Estimates, from a fitted model

Each compound, then its ML-estimated polycrystalline Young's modulus [GPa]
Si0.9Ge0.1Sn = 89
NaH12BN4 = 22.9
hexagonal NbCd2N3 (P6_3mc) = 117
Na2Sb3H27N8 = 17.8
Nb4Fe4Si6.34Ge0.66 = 302
ScRbSe2 = 66
Ca4SN1.96C0.04 = 106
Rh2WO6 = 216
AlNaK2P2 = 39.7
H6W6I3N = 58
NaSr2InB4O10 = 92
Sn5Rb6Ge8S24 = 28.7
Nd2B5 = 225
Co0.05Pt0.95 = 183
Pt0.49Rh0.51 = 289
Ti0.9Cr0.1N = 435
Al2.9285Li0.5124Ni1.5371Fe0.022 = 183
OsFe2 = 372
cubic Mo0.37Hf0.63 (Im-3m) = 110
Ca0.32Sr0.68TiGeO5 = 132
BaMn2Ge = 65
Zr5Al2Ti3 = 99
Ba0.92Sr0.08O = 94
Cr3N = 309